Approximate values from a learned model for real and hypothetical materials (not simulated directly).

Q: What does ML-r²SCAN give for Lu5Tl3 [P63/mcm]?
A: The states at the Fermi level is 1.04 per eV per atom.

Q: What does ML-r²SCAN give for Al₃SrSi [Imma]?
A: The states at the Fermi level is 0.321 per eV per atom.

Q: What does ML-r²SCAN give for Zr₄HfSc₂Mg [P2/m]?
A: The states at the Fermi level is 1.15 per eV per atom.

Task: estimate the ML-r²SCAN result for Ga₄GePbW₂ [P2].
Answer: states at the Fermi level 0.292 per eV per atom

Q: What does ML-r²SCAN give for Fe2PaRu [P4/mmm]?
A: The states at the Fermi level is 0.705 per eV per atom.

Q: What does ML-r²SCAN give for Nb₂SbS₂ [P2₁/m]?
A: The states at the Fermi level is 0.409 per eV per atom.

Q: What does ML-r²SCAN give for Pd₈Co₄Y [P6̄2m]?
A: The states at the Fermi level is 0.623 per eV per atom.

Task: estimate the ML-r²SCAN result for Pd₅Ti₄Zr₅Mg₆ [Cm].
Answer: states at the Fermi level 0.634 per eV per atom

Task: estimate the ML-r²SCAN result for GaPdIr₂Mg₄ [R3̄m].
Answer: states at the Fermi level 0.339 per eV per atom

Task: estimate the ML-r²SCAN result for Pt₃MoZr₄ [P4/mmm].
Answer: states at the Fermi level 0.83 per eV per atom

Task: estimate the ML-r²SCAN result for ZrSrAs [P4/nmm].
Answer: states at the Fermi level 0.304 per eV per atom

Q: What does ML-r²SCAN give for Pt₃SrSi₂ [P6/mmm]?
A: The states at the Fermi level is 0.585 per eV per atom.

Q: What does ML-r²SCAN give for W₅V₆Ta [Immm]?
A: The states at the Fermi level is 1.01 per eV per atom.

Task: estimate the ML-r²SCAN result for Sc2FeIrZr4 [Amm2].
Answer: states at the Fermi level 0.86 per eV per atom

Q: What does ML-r²SCAN give for BiCa₂Ge [P2₁/m]?
A: The states at the Fermi level is 0.361 per eV per atom.

Task: estimate the ML-r²SCAN result for Ga₁₆Pt₃Ca₄ [P4/mmm].
Answer: states at the Fermi level 0.225 per eV per atom

Q: What does ML-r²SCAN give for Ru₆Al₃Mn₇Eu [I4mm]?
A: The states at the Fermi level is 0.573 per eV per atom.

Task: estimate the ML-r²SCAN result for InZnSc₆ [P4/mmm].
Answer: states at the Fermi level 0.77 per eV per atom

Task: estimate the ML-r²SCAN result for Mo₃W₄Ta [Pmmm].
Answer: states at the Fermi level 0.412 per eV per atom

Q: What does ML-r²SCAN give for Rh6Ir5Si [Cmmm]?
A: The states at the Fermi level is 0.91 per eV per atom.

Q: What does ML-r²SCAN give for Au2AlIn [I4/mmm]?
A: The states at the Fermi level is 0.307 per eV per atom.

Q: What does ML-r²SCAN give for La3Zn2B2N3 [I4/mmm]?
A: The states at the Fermi level is 0.292 per eV per atom.

Task: estimate the ML-r²SCAN result for AlAu₆La [P4/mmm].
Answer: states at the Fermi level 0.388 per eV per atom

Q: What does ML-r²SCAN give for Al₂Ac₅Ba₅ [C2/m]?
A: The states at the Fermi level is 0.88 per eV per atom.